Estimated by a model fitted to DFT

surrogate r2SCAN+rVV10 run on film of cubic LaNi₂(100) on hexagonal WC(101̄1) finished: interfacial work of separation = 3.61 J/m²
surrogate r2SCAN+rVV10 run on film of cubic TlBr(100) on tetragonal Si₃Ge(112) [diamond structure (110)] finished: interfacial work of separation = 0.36 J/m²
surrogate r2SCAN+rVV10 run on film of cubic Ni(100) on tetragonal CuInS₂(103) (remark: this method failed a lab check: work of separation) finished: interfacial work of separation = 2.65 J/m²
surrogate r2SCAN+rVV10 run on film of cubic V₃Ge(100) on SiO₂(001) [P4₁2₁2] (remark: this method failed a lab check: work of separation) finished: interfacial work of separation = 3.19 J/m²
surrogate r2SCAN+rVV10 run on Pd(001)/TaSi₂(101̄1) interface (remark: this method has passed no lab check, and failed one on pairs that react) finished: interfacial work of separation = 4.44 J/m²
surrogate r2SCAN+rVV10 run on film of hexagonal Ti₂GaC(101̄0) on hexagonal CrSi₂(101̄0) (remark: this method failed a lab check: work of separation) finished: interfacial work of separation = 3.77 J/m²
surrogate r2SCAN+rVV10 run on P63/mmc MnAs(10-10) on Pm-3m AuZn(110) finished: interfacial work of separation = 1.42 J/m²
surrogate r2SCAN+rVV10 run on film of orthorhombic Rh₂S₃(100) on orthorhombic Ba₂PdF₆(100) finished: interfacial work of separation = 1 J/m²
surrogate r2SCAN+rVV10 run on film of hexagonal Pt₂Si₃(0001) on tetragonal TlInSe₂(211) (remark: this method failed a lab check: work of separation) finished: interfacial work of separation = 1.02 J/m²
surrogate r2SCAN+rVV10 run on film of tetragonal NbPd₃(112) on cubic HfRu(100) finished: interfacial work of separation = 4.28 J/m²
surrogate r2SCAN+rVV10 run on TiAl(101)/KMgF₃(110) interface (remark: this method failed a lab check: a work of adhesion's change between two substrates) finished: interfacial work of separation = 0.71 J/m²
surrogate r2SCAN+rVV10 run on Ir(001) on C-ended W2C(110) (ζ-Fe2N structure) (remark: this method has passed no lab check, and failed one on pairs that react) finished: interfacial work of separation = 4.47 J/m²